Rough figures, taken from calculations and perturbed at random

1. 4H-SiC, single Sc atom replacing Si paired with a vacant Si site at nearest-neighbour distance: approximate HSE06 (remark: Sc_Si–v_Si(-2) can rearrange into a lower defect; Sc_Si–v_Si(-3) can rearrange into a lower defect; Sc_Si–v_Si can rearrange into a lower defect) ε(-2/-3) referenced to the valence band edge 2.56 eV
2. monoclinic HfO2 (P21/c), Nb on Hf's site next to a vacancy of O: approximate HSE06 transition level above valence band (0/-1) 4.53 eV
3. diamond cubic Si (Fd-3m), Se in place of one Si atom beside N in place of one Si atom: approximate HSE06 binding energy for E_F pinned at the conduction band's bottom 2.39 eV
4. HfZrO4 (Pc), Sc replacing a Hf atom beside Mg at a Hf site, an ordered alloy: approximate HSE06 (remark: the host may rearrange around Mg_Hf–Sc_Hf(+2); the host may rearrange around Mg_Hf–Sc_Hf(+1)) transition level below conduction band (+2/+1) 4.87 eV
5. quartz (SiO2) (P3221), Ge at a site normally held by Si and Ga at a site normally held by Si side by side: approximate HSE06 E(0/-1) − E_VBM 1.63 eV
6. θ-Al2O3, Mg on Al's site next to N on O's site: approximate HSE06 (remark: Mg_Al–N_O(+3) has rearranged away from the named sites; the host may rearrange around Mg_Al–N_O(+3)) binding energy (positive if they attract) (Mg_Al(0) + N_O(+3) → Mg_Al–N_O(+3)) 1.81 eV
7. 2H-AlN, Ca on Al's site next to Hf on Al's site: approximate HSE06 association energy for Ca_Al(-1) + Hf_Al(+1) → Ca_Al–Hf_Al(0) 0.29 eV
8. β-Ga2O3, nearest-neighbour configuration of C on the O sublattice and a single Mg atom replacing Ga: approximate HSE06 (remark: C_O–Mg_Ga(+5) has rearranged away from the named sites; C_O–Mg_Ga(+5) may not be converged; the host may rearrange around C_O–Mg_Ga(+5); C_O(+5) may not be converged) binding energy of the complex formed via C_O(+5) + Mg_Ga(0) → C_O–Mg_Ga(+5) 4.24 eV
9. wurtzite GaN, C_N substitutional defect in the first coordination shell of one As atom in place of a host N atom: approximate HSE06 transition level above valence band (0/-1) 1.23 eV
10. Cu2O, mobile interstitial Li with charge +1, cuprite: approximate r2SCAN migration barrier (in all three dimensions) 0.53 eV
11. h-BN, O_N-V_B complex: approximate HSE06 0/-1 level relative to the VBM 2.36 eV
12. monoclinic ZrO2, nearest-neighbour pair of Ge occupying one Zr site and a single Hf atom replacing Zr: approximate HSE06 E(+1/0) − E_VBM 1.08 eV
13. hafnon, HfSiO4, complex of F at an O site and a missing Si atom: approximate HSE06 (remark: the host may rearrange around F_O–v_Si(0); F_O–v_Si can rearrange into a lower defect) position of the 0/-3 level above the VBM 2.84 eV
14. YOF, +4 state of the interstitial Si atom, rhombohedral: approximate r2SCAN (remark: In r2SCAN a form with the displaced host atom further from the guest, or the host further rearranged, lies up to 0.3 eV below the lowest compact form; In r2SCAN the search met a form with two or more host atoms on other elements' sites, 2.6 eV under the path's top; The r2SCAN search in 96 sites also met a path whose top is at only about 1.6 eV; The lowest form's or the saddle's largest moves, in the smaller cell and then in HSE06, add up to over 0.8 Å, so HSE06's value is less sure) migration barrier (within the (0 0 1) plane) 2.78 eV
15. InGaZnO4 (P2/m), Li on Zn's site next to a vacancy of O, an ordered alloy: approximate HSE06 binding energy with the Fermi level at mid-gap 0.64 eV